Q: What does ML-r²SCAN+rVV10 with HSE06 band edges give for the SrCN2(01-12)/ZnFe2O4(100) interface?
A: The valence-band offset (SrCN2 minus ZnFe2O4) is 0.65 eV.